Predictions of a model fitted to DFT for possibly hypothetical materials (not simulated directly)

Q: What does ML-r2SCAN meta-GGA give for FeInGa2 (Cmcm)?
A: The modulus of rigidity is 44.5 GPa.

Task: estimate the ML-r2SCAN meta-GGA result for (Al,Ta)O_x-inserted amorphous SiO2/HfO2 (inserted cations: 50% Al, 50% Ta) (remark: a learned potential made the glass; this method failed a lab check; the HfO2 is largely crystalline).
Answer: threshold voltage shift 0.065 V

Task: estimate the ML-HSE06 hybrid DFT result for amorphous Al46La36Si18 oxide (remark: a learned potential made the glass).
Answer: predicted band gap including tail states 5.43 eV

Q: What does ML-r2SCAN+rVV10 give for the SrCN2(01-12) (R-3m)/BiPO4(0001) (P3121) interface (remark: this method failed a lab check)?
A: The work of separation per unit area is 1.06 J/m2.